## LaGaO3/SrHf0.25Sn0.75O3 on SrTiO3(001)
an ML model of a dielectric-dependent hybrid+SOC results
remark: this method failed a lab check
valence band offset of LaGaO₃ with respect to SrHf₀.₂₅Sn₀.₇₅O₃: 0.6 eV

## LaGaO3/PbTiO3 on LaLuO3(001)
an ML model of a dielectric-dependent hybrid+SOC results
remark: this method failed a lab check
valence band offset of LaGaO₃ with respect to PbTiO₃: -0.9 eV

## CaZrₓTi₁₋ₓO₃ (x = 0.75)/KNbO₃ heterojunction on Ba₀.₅Ca₀.₅TiO₃(001)
an ML model of a dielectric-dependent hybrid+SOC results
remark: this method failed a lab check
valence band offset of CaZr₀.₇₅Ti₀.₂₅O₃ with respect to KNbO₃: -0.3 eV

## β-(InₓGa₁₋ₓ)₂O₃ (x = 0.125)/β-AlInₓGa₁₋ₓO₃ (x = 0.5) heterojunction on β-AlGaO₃(010)
an ML model of a dielectric-dependent hybrid+SOC results
remark: this method failed a lab check
valence band offset of β-In₀.₂₅Ga₁.₇₅O₃ with respect to β-AlIn₀.₅Ga₀.₅O₃: 0.0 eV

## KTaₓNb₁₋ₓO₃ (x = 0.25)/BaₓSr₁₋ₓTiO₃ (x = 0.5) heterojunction on K₀.₅Ag₀.₅NbO₃(001)
an ML model of a dielectric-dependent hybrid+SOC results
remark: this method failed a lab check
valence band offset of KTa₀.₂₅Nb₀.₇₅O₃ with respect to Ba₀.₅Sr₀.₅TiO₃: -0.3 eV

## β-AlₓIn₁₋ₓGaO₃ (x = 0.75)/β-(AlₓIn₁₋ₓ)₂O₃ (x = 0.75) heterojunction on β-Al₀.₇₅In₀.₅Ga₀.₇₅O₃(2̄01)
an ML model of a dielectric-dependent hybrid+SOC results
remark: this method failed a lab check
valence band offset of β-Al₀.₇₅In₀.₂₅GaO₃ with respect to β-Al₁.₅In₀.₅O₃: 0.2 eV

## Ba₀.₅Ca₀.₅Zr₀.₇₅Ge₀.₂₅O₃/Ba₀.₅Ca₀.₅Sn₀.₂₅Ge₀.₇₅O₃ heterojunction on NdScO₃(001)
an ML model of a dielectric-dependent hybrid+SOC results
remark: this method failed a lab check
valence band offset of Ba₀.₅Ca₀.₅Zr₀.₇₅Ge₀.₂₅O₃ with respect to Ba₀.₅Ca₀.₅Sn₀.₂₅Ge₀.₇₅O₃: -0.3 eV

## BaTiO₃/PbTiO₃ heterojunction on Sr₀.₅Pb₀.₅Hf₀.₅Sn₀.₅O₃(001)
an ML model of a dielectric-dependent hybrid+SOC results
remark: this method failed a lab check
valence band offset of BaTiO₃ with respect to PbTiO₃: -0.7 eV

## β-Ga₂O₃/β-AlGaO₃ heterojunction on β-Al₁.₂₅In₀.₅Ga₀.₂₅O₃(010)
an ML model of a dielectric-dependent hybrid+SOC results
remark: this method failed a lab check
valence band offset of β-Ga₂O₃ with respect to β-AlGaO₃: 0.0 eV

## CaZrO₃/PbHfₓGe₁₋ₓO₃ (x = 0.25) heterojunction on SrTiO₃(001)
an ML model of a dielectric-dependent hybrid+SOC results
remark: this method failed a lab check
valence band offset of CaZrO₃ with respect to PbHf₀.₂₅Ge₀.₇₅O₃: -1.2 eV

## KNbO₃/YₓBi₁₋ₓScO₃ (x = 0.5) heterojunction on LaScO₃(001)
an ML model of a dielectric-dependent hybrid+SOC results
remark: this method failed a lab check
valence band offset of KNbO₃ with respect to Y₀.₅Bi₀.₅ScO₃: -0.5 eV

## β-(AlₓGa₁₋ₓ)₂O₃ (x = 0.375)/β-(InₓGa₁₋ₓ)₂O₃ (x = 0.125) heterojunction on β-Al₁.₅In₀.₂₅Ga₀.₂₅O₃(001)
an ML model of a dielectric-dependent hybrid+SOC results
remark: this method failed a lab check
valence band offset of β-Al₀.₇₅Ga₁.₂₅O₃ with respect to β-In₀.₂₅Ga₁.₇₅O₃: -0.1 eV

## CaₓPb₁₋ₓTiO₃ (x = 0.5)/KTaₓSb₁₋ₓO₃ (x = 0.5) heterojunction on SrHf₀.₅Sn₀.₅O₃(001)
an ML model of a dielectric-dependent hybrid+SOC results
remark: this method failed a lab check
valence band offset of Ca₀.₅Pb₀.₅TiO₃ with respect to KTa₀.₅Sb₀.₅O₃: 1.4 eV

## β-(AlₓGa₁₋ₓ)₂O₃ (x = 0.375)/β-(AlₓGa₁₋ₓ)₂O₃ (x = 0.625) heterojunction on β-Al₁.₂₅In₀.₅Ga₀.₂₅O₃(2̄01)
an ML model of a dielectric-dependent hybrid+SOC results
remark: this method failed a lab check
valence band offset of β-Al₀.₇₅Ga₁.₂₅O₃ with respect to β-Al₁.₂₅Ga₀.₇₅O₃: 0.2 eV

## SrSnO₃/SrZrₓSn₁₋ₓO₃ (x = 0.5) heterojunction on PbTiO₃(001)
an ML model of a dielectric-dependent hybrid+SOC results
remark: this method failed a lab check
valence band offset of SrSnO₃ with respect to SrZr₀.₅Sn₀.₅O₃: 0.0 eV

## SrSnO₃/BaₓSr₁₋ₓHfO₃ (x = 0.5) heterojunction on SrZrO₃(001)
an ML model of a dielectric-dependent hybrid+SOC results
remark: this method failed a lab check
valence band offset of SrSnO₃ with respect to Ba₀.₅Sr₀.₅HfO₃: -0.1 eV

## CaSnₓTi₁₋ₓO₃ (x = 0.5)/PbHfₓGe₁₋ₓO₃ (x = 0.25) heterojunction on Ba₀.₅Pb₀.₅TiO₃(001)
an ML model of a dielectric-dependent hybrid+SOC results
remark: this method failed a lab check
valence band offset of CaSn₀.₅Ti₀.₅O₃ with respect to PbHf₀.₂₅Ge₀.₇₅O₃: -1.2 eV

## KₓNa₁₋ₓTaO₃ (x = 0.5)/BaₓPb₁₋ₓTiO₃ (x = 0.5) heterojunction on GdScO₃(001)
an ML model of a dielectric-dependent hybrid+SOC results
remark: this method failed a lab check
valence band offset of K₀.₅Na₀.₅TaO₃ with respect to Ba₀.₅Pb₀.₅TiO₃: -1.0 eV

## β-(AlₓGa₁₋ₓ)₂O₃ (x = 0.75)/β-(AlₓGa₁₋ₓ)₂O₃ (x = 0.625) heterojunction on β-Al₀.₇₅Ga₁.₂₅O₃(010)
an ML model of a dielectric-dependent hybrid+SOC results
remark: this method failed a lab check
valence band offset of β-Al₁.₅Ga₀.₅O₃ with respect to β-Al₁.₂₅Ga₀.₇₅O₃: -0.1 eV

## PbTiO₃/CaZrₓTi₁₋ₓO₃ (x = 0.75) heterojunction on KTaO₃(001)
an ML model of a dielectric-dependent hybrid+SOC results
remark: this method failed a lab check
valence band offset of PbTiO₃ with respect to CaZr₀.₇₅Ti₀.₂₅O₃: 1.5 eV

## SrSnO3/PbHfO3 on PbHf0.5Ti0.5O3(001)
an ML model of a dielectric-dependent hybrid+SOC results
remark: this method failed a lab check
valence band offset of SrSnO₃ with respect to PbHfO₃: -1.5 eV

## β-Al₁.₂₅In₀.₂₅Ga₀.₅O₃/β-(InₓGa₁₋ₓ)₂O₃ (x = 0.125) heterojunction on β-Al₀.₇₅In₀.₅Ga₀.₇₅O₃(2̄01)
an ML model of a dielectric-dependent hybrid+SOC results
remark: this method failed a lab check
valence band offset of β-Al₁.₂₅In₀.₂₅Ga₀.₅O₃ with respect to β-In₀.₂₅Ga₁.₇₅O₃: -0.2 eV

## SrₓPb₁₋ₓTiO₃ (x = 0.5)/KSbO₃ heterojunction on PrScO₃(001)
an ML model of a dielectric-dependent hybrid+SOC results
remark: this method failed a lab check
valence band offset of Sr₀.₅Pb₀.₅TiO₃ with respect to KSbO₃: 1.2 eV

## KTaO₃/SrSnO₃ heterojunction on NdScO₃(001)
an ML model of a dielectric-dependent hybrid+SOC results
remark: this method failed a lab check
valence band offset of KTaO₃ with respect to SrSnO₃: 0.5 eV

## β-AlInₓGa₁₋ₓO₃ (x = 0.25)/β-Al₁.₅In₀.₂₅Ga₀.₂₅O₃ heterojunction on β-In₀.₂₅Ga₁.₇₅O₃(010)
an ML model of a dielectric-dependent hybrid+SOC results
remark: this method failed a lab check
valence band offset of β-AlIn₀.₂₅Ga₀.₇₅O₃ with respect to β-Al₁.₅In₀.₂₅Ga₀.₂₅O₃: 0.1 eV

## SrSnO₃/SrHfₓTi₁₋ₓO₃ (x = 0.5) heterojunction on Ba₀.₅Sr₀.₅TiO₃(001)
an ML model of a dielectric-dependent hybrid+SOC results
remark: this method failed a lab check
valence band offset of SrSnO₃ with respect to SrHf₀.₅Ti₀.₅O₃: -0.5 eV

## PbHfO₃/BaₓCa₁₋ₓSnO₃ (x = 0.5) heterojunction on KTaO₃(001)
an ML model of a dielectric-dependent hybrid+SOC results
remark: this method failed a lab check
valence band offset of PbHfO₃ with respect to Ba₀.₅Ca₀.₅SnO₃: 1.5 eV

## Sr0.5Pb0.5HfO3/CaSnO3 on BaSnO3(001)
an ML model of a dielectric-dependent hybrid+SOC results
remark: this method failed a lab check
valence band offset of Sr₀.₅Pb₀.₅HfO₃ with respect to CaSnO₃: 1.3 eV

## β-(InₓGa₁₋ₓ)₂O₃ (x = 0.375)/β-Ga₂O₃ heterojunction on β-Ga₂O₃(001)
an ML model of a dielectric-dependent hybrid+SOC results
remark: this method failed a lab check
valence band offset of β-In₀.₇₅Ga₁.₂₅O₃ with respect to β-Ga₂O₃: 0.3 eV

## LaScO₃/LaAlₓIn₁₋ₓO₃ (x = 0.75) heterojunction on SrTiO₃(001)
an ML model of a dielectric-dependent hybrid+SOC results
remark: this method failed a lab check
valence band offset of LaScO₃ with respect to LaAl₀.₇₅In₀.₂₅O₃: 0.1 eV

## PbTiO3/Ba0.5Ca0.5ZrO3 on BaHf0.75Ge0.25O3(001)
an ML model of a dielectric-dependent hybrid+SOC results
remark: this method failed a lab check
valence band offset of PbTiO₃ with respect to Ba₀.₅Ca₀.₅ZrO₃: 1.4 eV

## β-(AlₓGa₁₋ₓ)₂O₃ (x = 0.375)/β-AlₓIn₁₋ₓGaO₃ (x = 0.75) heterojunction on β-In₀.₂₅Ga₁.₇₅O₃(010)
an ML model of a dielectric-dependent hybrid+SOC results
remark: this method failed a lab check
valence band offset of β-Al₀.₇₅Ga₁.₂₅O₃ with respect to β-Al₀.₇₅In₀.₂₅GaO₃: 0.0 eV